Formula & Symmetry & System & Functional & Remark & Result \\
\hline
Al2 S6 Sr3 & R$\bar{3}$c & - & ML-r²SCAN & - & clamped-ion dielectric permittivity ε(∞) 4.33 \\
NbGa4Bi3O12 & Pc & - & ML-r²SCAN & - & electron effective mass 1.18 m_0 \\
amorphous Se-S-As (36 at.% S and 10 at.% As, balance Se) & - & - & ML-r2SCAN+rVV10 & a learned potential made the glass & mass per unit volume 3.47 g/cm3 \\
Ag2 Mg3 Pd5 Sn1 Y1 (210) surface & Fm$\bar{3}$m & - & ML-RPBE & - & DFT-RPBE adsorption energy E$_{ads}$ of C 3.25 eV \\
Cd2 I1 P1 & P3m1 & - & ML-r2SCAN+rVV10 & - & estimated E$_{gap}$ 1.37 eV \\
Ti2TaNi9 & P4/mmm & - & ML-r²SCAN & - & incompressibility 223 GPa \\
Cs5KNa3Ag3Br12 & P21/m & (30-1) surface, from the bulk band edges & ML-HSE & - & ionization potential 5.89 eV \\
Sr2CaCl6 & P42/mnm & - & ML-r2SCAN+rVV10 & - & hole mass 2.88 m_0 \\
c-BN(110)/Mg$_{2}$Y interface & - & - & ML-r2SCAN with HSE06 band edges & this method failed a lab check & Schottky barrier to the conduction band 2.76 eV \\
Ge7 N9 & P2$_{1}$/c & - & ML-HSE & - & estimated E$_{gap}$ 2.94 eV \\
N1 Se2 Si1 Tc1 & R3m & - & ML-r2SCAN, quasi-harmonic to first order & - & α$_{V}$/3 at room temperature (r2SCAN) 7.2 10⁻⁶/K \\
Co1 Ge2 Ir1 Mo1 Zr1 & Fm$\bar{3}$m & - & ML-GGA-PBEsol & - & estimated E$_{gap}$ 0.00 eV \\
Li3Sc(BO3)2 & P21/c & - & ML-r²SCAN & - & incompressibility 96 GPa \\
As1 S3 Sc6 & C2/m & - & ML-r²SCAN & - & plasma frequency ω$_{p}$ 2.08 eV \\
a-SiO$_{2}$/a-HfO$_{2}$ heterostructure with a ternary oxide interlayer of 50 cation% Ge and 50 cation% Dy at a cation sheet density of 3.6×10¹⁴ cm⁻² & - & - & ML-r²SCAN & a learned potential made the glass; this method failed a lab check; the HfO2 is largely crystalline & threshold voltage shift ΔV$_{th}$ -0.198 V \\
In$_{0.375}$Ga$_{0.625}$As/GaAs$_{0.1875}$P$_{0.8125}$ heterostructure (substrate: InAs(001)) & - & - & ML-HSE06 + SOC & this method failed a lab check & conduction band lineup (GaAs$_{0.1875}$P$_{0.8125}$ measured from In$_{0.375}$Ga$_{0.625}$As) 0.31 eV \\